Surrogate-model predictions

formula; method; remark; work of separation W_sep [J/m2]
Pnma TiB(101) on P63/mmc Zr(0001); ML-estimated r2SCAN+rVV10; -; 4.7
α-W (111) on sodium (110); ML-estimated r2SCAN+rVV10; -; 1.5
palladium (100) on YNiBi (110); ML-estimated r2SCAN+rVV10; this method failed a lab check: work of separation; 3.2
Pm-3m SrTl(100) on Pm-3n Cr3Si(100); ML-estimated r2SCAN+rVV10; -; 2.1
Im-3m Na(110) on I4/mmm Hf3Te2(001); ML-estimated r2SCAN+rVV10; -; 0.6
thallium (10-11) on α-W (110); ML-estimated r2SCAN+rVV10; -; 2.3
Pm-3m HfRu(100) on R-3m KBiS2(11-20); ML-estimated r2SCAN+rVV10; this method failed a lab check: work of separation; 2.5
cubic lanthanum (111) on rhenium (0001); ML-estimated r2SCAN+rVV10; -; 3.4
antimony (0001) on Ir3Ge7 (110); ML-estimated r2SCAN+rVV10; -; 1.1
PtSn (10-11) on hafnium (10-10); ML-estimated r2SCAN+rVV10; -; 4
vanadium monoboride (010) on tantalum monoboride (001); ML-estimated r2SCAN+rVV10; -; 5.5
indium arsenide (110) on Cu2CdSiTe4 (110); ML-estimated r2SCAN+rVV10; -; 0.7
P-31m Ta2N(11-2-1) on F-43m InAs(110); ML-estimated r2SCAN+rVV10; this method failed a lab check: work of separation; 2.2
potassium tetrafluoroaluminate (001) on bismuth selenide (0001); ML-estimated r2SCAN+rVV10; -; 0.1
barium hexafluoronickelate(IV) (10-10) on SrZrN2 (10-14); ML-estimated r2SCAN+rVV10; -; 2.6
barium orthostannate (001) on Ag2SiS3 (001); ML-estimated r2SCAN+rVV10; -; 0.6
titanium disilicide (001) (Fddd) on distrontium silicide (010); ML-estimated r2SCAN+rVV10; this method failed a lab check: work of separation; 1.9
P63/mmc NiSb(10-10) on I4/mmm Ba4As2O(001); ML-estimated r2SCAN+rVV10; this method failed a lab check: work of separation; 1.2
monoclinic molybdenum dioxide (010) on iridium (111); ML-estimated r2SCAN+rVV10; -; 2.3
cerium (001) bonded to Mg-terminated magnesium diboride (0001) (aluminium diboride type); ML-estimated r2SCAN+rVV10; this method has passed no lab check, and failed one on pairs that react; 1.9
cesium hexachlorostannate (110) on bismuth germanate (110); ML-estimated r2SCAN+rVV10; -; 0.3
platinum (110) on yttrium fluoride (010); ML-estimated r2SCAN+rVV10; this method failed a lab check: work of separation; 0.5
gadolinium antimonide (100) on LaGa2 (0001); ML-estimated r2SCAN+rVV10; -; 1.9
Pnma CoB(001) on Cm InGa3N4(010) [wurtzite (11-20)]; ML-estimated r2SCAN+rVV10; this method failed a lab check: work of separation; 3